Estimates, from a fitted model

# ML-estimated energy gap [eV]; ML-estimated energy of formation [eV/at.]
Al4As4MgSe | 2.2 -0.73
EuInAg2S4 | 1.8 -0.95
BaSc2Se1.24Te2.76 | 1.1 -1.74
Zn0.9Ga0.1O | 3.3 -1.84
Na0.38K0.62AsSe2 | 1.9 -0.64
Na6HgSe4 | 2.1 -1.05
In2SiS | 1.3 -0.32
GeSe0.25S0.75 (space group Pnma, No. 62) | 1.5 -0.34
Ag8SnTe6 | 0.51 -0.17
BaCaO6Si2 | 6.8 -3.39
Sn0.84Sr0.16Se | 0.79 -0.69
Nd4Sc3BiO12 | 3.7 -3.45
CuC0.952S0.952Br0.03N0.97 | 3.9 0.16
FeMn2Pb2S9 | 1.2 -0.52
Cu2HgCl4 | 2.5 -0.75
GaO6PMg2 | 6.5 -2.82
LiTbSe4 | 1.5 -1.30
NdTm1.47Sc1.53S6 | 1.9 -2.29
B2Pb4SeO10 | 3.4 -1.61
ZnIn2Se0.2Te3.8 | 1.4 -0.47
Cd3Na2S8Si2 | 3.2 -0.98
Ag2In5S10Tb | 1.7 -0.85
KS5SnV | 1.3 -0.88
Rb0.8Fe1.6Se0.25Te0.75S | 0.64 -0.72